ML-r²SCAN gives Mo6ZnBi in Pm-3 a reflectance (λ = 450 nm) of 61.3 %.

ML-r²SCAN gives Mg3RhCa2In3 intermetallic in P-62m, No. 189 a reflectance (λ = 450 nm) of 57.1 %.

ML-r²SCAN predicts that Ag3Au4Al2 in P6/mmm has a reflectance (λ = 450 nm) of 64.3 %.

ML-r²SCAN predicts that Ni7As12Au in P-3, No. 147 has a reflectance (λ = 450 nm) of 59.2 %.